Estimates, from a fitted model

# ML-estimated Debye θ [K]; ML-estimated formation enthalpy [eV atom⁻¹]
CsCAsS, 127 -0.33
tetragonal Zr2Ni0.44Fe0.56 (space group I4/mcm, #140), 236 -0.28
O5Pd4Al, 404 -1.25
FeMo4Rh3, 398 -0.12
MgK2Sb, 189 -0.46
CeTa2Mo, 188 -0.03
orthorhombic MgRu2B2 (space group Fddd, #70), 467 -0.34
Al1.01Co0.495Ni0.4208Fe0.0742 (space group Pm-3m), 552 -0.57
GaNiS2, 314 -0.69
HgBiH2O4, 211 -0.92
Mn3As, 336 -0.24
Mo0.78W0.22Te2, 185 -0.27
Eu3Cu4Ge4, 263 -0.52
MoBr, 158 -0.44
Ni2AlC, 447 -0.25
LaNi2Ga2, 228 -0.57
Ni0.25Pt0.75, 284 -0.05
In0.97Ga0.03P, 306 -0.35
Na3TbBi2, 194 -0.64
Er0.8Ce0.2Ge2Au2, 201 -0.51
Cd4As3, 187 -0.11
AlSn2S5, 255 -0.75
Au7Sm3Te2, 160 -0.78
YTlPd0.2Ni0.8, 222 -0.50
SrPbPd2 (space group Fm-3m), 170 -0.59
ZnSnRu2Sb2, 302 -0.24
tetragonal AlS2 (space group I4/mmm, #139), 379 -1.05
tetragonal Mn2.6334Si0.0266B2Rh5 (space group P4/mbm, #127), 358 -0.43
NdZrSb, 234 -0.98
PrVSb3, 215 -0.66
Lu0.68I0.32, 157 -0.87
TaMnS2, 302 -1.04